Regarding Se3PrBi2, its ML-estimated shear modulus is 22.4 gigapascals.
Regarding Mg₂.₇Mn₀.₃Sb₁.₄₉₂₅Bi₀.₄₉₇₅Te₀.₀₁, its ML-estimated shear modulus is 21.2 gigapascals.